These calculated values have been blurred a little, so none is exact

monoclinic HfO2 (P21/c), N_i interstitial beside an extra, interstitial N atom by approximate HSE06 (remark: N_i–N_i(+6) may not be converged) → ε(+6/+4) referenced to the valence band edge 0.49 eV